Estimates, from a fitted model

# ML-estimated thermal conductivity κ [W/(m K)]; ML-estimated polycrystalline shear modulus [GPa]; ML-estimated Debye temperature [kelvins]; ML-estimated ΔH_f [eV/atom]; ML-estimated highest zone-centre phonon frequency [cm⁻¹]
Ag0.83Na0.17Br: 0.35 8 143 -0.72 140
Cu3Se3As: 0.70 13 175 -0.19 260
Cd2Li3S8Tb3: 1.9 27 274 -1.75 340
GeO: 6.4 33 380 -1.41 570
BaCaSiS4: 1.2 20 271 -1.86 560
Cd9Sn3As10: 1.5 24 203 -0.13 230
BaCdSiO4 (#62): 2.0 37 348 -2.77 940
KCdAs: 2.5 19 217 -0.50 180
CeCo4P12: 13 110 620 -0.64 480
SrSe3: 1.2 22 215 -1.15 240
TcIn3: 5.6 48 244 -0.05 220
LiTe: 2.3 12 195 -0.83 290
Ca2BaO2Br2: 1.7 25 263 -2.97 470
CoBiTe: 2.8 46 243 -0.15 230
CuCr1.7Sn0.3S4: 1.9 37 329 -0.77 390
AsMg3Sb: 2.0 23 286 -0.63 280